Properties predicted by machine learning

Calculations on SnCl2 (tin dichloride) (space group Pbcn, #60) with ML-r2SCAN+rVV10 and r2SCAN yield a Fröhlich α (holes) of 5.
Calculations on Ca2V2O7 (calcium pyrovanadate) (space group C2/m, #12) with ML-r²SCAN yield a Fröhlich α (holes) of 5.
With ML-r²SCAN, we obtain for BeGaAl2GeN5 (space group Cmc21) a Fröhlich α (holes) of 1.5.
Calculations on Ca5SeO4 (space group I-4m2) with ML-r²SCAN yield a Fröhlich α (holes) of 4.
With ML-r²SCAN, we obtain for Y2Zn5CdTe8Se (space group I-4m2, #119) a Fröhlich α (holes) of 1.0.
With ML-r²SCAN, we obtain for Hg(PF6)F (space group P-1) a Fröhlich α (holes) of 14.
Calculations on FrAgBr2 (space group Cmcm, #63) with ML-r2SCAN+rVV10 and r2SCAN yield a Fröhlich α (holes) of 6.
Calculations on Y3Sc5O12 (space group Ia-3d, #230) with ML-r²SCAN yield a Fröhlich α (holes) of 4.
With ML-r2SCAN+rVV10 and r2SCAN, we obtain for YAgS2 (space group Pnma, #62) a Fröhlich α (holes) of 1.6.
With ML-r2SCAN+rVV10 and r2SCAN, we obtain for LaFCl2 (space group P63/mmc, #194) a Fröhlich α (holes) of 5.
With ML-r²SCAN, we obtain for SrTbO(BO3) (space group Pnma) a Fröhlich α (holes) of 6.
Calculations on Cs3KSb4O8 (space group R3, #146) with ML-r²SCAN yield a Fröhlich α (holes) of 5.
With ML-r2SCAN+rVV10 and r2SCAN, we obtain for K3CuSe2 (space group R-3c) a Fröhlich α (holes) of 9.
With ML-r²SCAN, we obtain for Rb2UO4 (space group Pbam) a Fröhlich α (holes) of 6.
With ML-r²SCAN, we obtain for BaZrSiGeO7 (space group R-3m, #166) a Fröhlich α (holes) of 5.
With ML-r²SCAN, we obtain for Rb2SrPuO4 (space group P4/m, #83) a Fröhlich α (holes) of 8.